Estimates, from a fitted model

Each compound, then its ML-estimated enthalpy of formation from the elements [eV/atom]
KH2BrO2 -1.05
BiTe2 (C2/m, monoclinic) -0.12
Cr3Sb6.5Te0.5 -0.13
NbCaF7 -3.58
EuSrF5 -4.15
MnRu2S6 -0.68
Tl2FeCuCl7 -1.06
PtSrF6 -2.54